# ML estimates

formula, symmetry, functional, Im ε_inter at ħω = 1.25 eV
Ag2Mg8Ru, Immm, ML-r²SCAN, 27.5
Ca3Zn35Bi2, P4/mmm, ML-r²SCAN, 53.6
Ag2Ge4La3Pt3Rh2, Pmm2, ML-r²SCAN, 23.1
ordered Zr0.25Ti1.75Al3, P4_2/nmc, ML-r²SCAN, 30.7
BaCo2InMg3Sr, Pm, ML-r²SCAN, 23.7
Sr4AlSi3, Pmm2, ML-r²SCAN, 9.2
Cr4SnGeC2, P-6m2, ML-r²SCAN, 30.1
ordered Sn0.5Ge0.5AsN, R-3m, ML-r²SCAN+rVV10, 7.4